# ML estimates for materials that may not exist (not first-principles results)

Q: What does ML-r²SCAN+rVV10 give for the (1 0 1) surface of K<sub>10</sub>Sn(PO<sub>4</sub>)<sub>4</sub> (space group P1, no. 1)?
A: The surface energy γ is 0.45 J/m².

Q: What does ML-r²SCANh give for Ag<sub>24</sub>PuO<sub>4</sub>(PO<sub>4</sub>)<sub>7</sub> (space group I23, no. 197)?
A: The E<sub>f</sub> is -1.24 eV/atom.